Machine-learning estimates, not calculations

crystal; space group; case; theory; remark; result
low quartz (SiO2); -; (Zr_Si + Y_Si) complex; ML-estimated HSE06; -; E_b (isolated defects minus complex) for Y_Si^+ + Zr_Si^0 → (Y_Si-Zr_Si)^+ 0.74 eV
InGaZnO4; P2/m, #10; (Li_In + Ba_Ga) complex, ordered alloy structure; ML-HSE06; shallow levels aren't counted; E(+/0) - E_VBM 0.91 eV
Si3N4; P63/m; I migration by the vacancy mechanism, β-phase, on N's site, paired with a vacancy of N, charge +1; estimated r2SCAN; -; migration barrier 5.04 eV
GaP; -; interstitial vanadium diffusion, +1 charge state; surrogate r2SCAN; -; migration barrier 1.03 eV
Si2N2O; Cmc21, #36; (Ti_Si + Na_Si) complex; surrogate HSE06; -; E_b (isolated defects minus complex) for Na_Si^3- + Ti_Si^- → (Na_Si-Ti_Si)^4- -1.48 eV
3C-SiC; F-43m, #216; (O_C + Cl_C) complex; ML-HSE06; shallow levels aren't counted; E(3+/2+) - E_VBM 1.4 eV
ZnTe; -; Va_Zn-mediated W_Zn diffusion, +2 charge state; ML-HSE06; -; migration barrier 1.95 eV
GaAs; -; interstitial C (C_i) diffusion, -2 charge state; ML-predicted r2SCAN; -; migration barrier 1.05 eV
diamond (C); -; (Cr_i + Ge_C) complex; surrogate HSE06; -; E_b (isolated defects minus complex) for Ge_C^0 + Cr_i^0 → (Ge_C-Cr_i)^0 0.86 eV
h-BN; P63/mmc; Mg on B's site next to interstitial K; ML-estimated HSE06; -; E_b (isolated defects minus complex) for Mg_B^+ + K_i^+ → (Mg_B-K_i)^2+ 0.5 eV
rhombohedral LaAlO3; R-3c, #167; (Li_La + Ga_Al) complex; estimated HSE06; -; E_b (isolated defects minus complex) for E_F at the VBM 0.26 eV
WSe2; P63/mmc; Ge migration by the interstitial mechanism, bulk 2H, charge +2; estimated r2SCAN; -; migration barrier 1.4 eV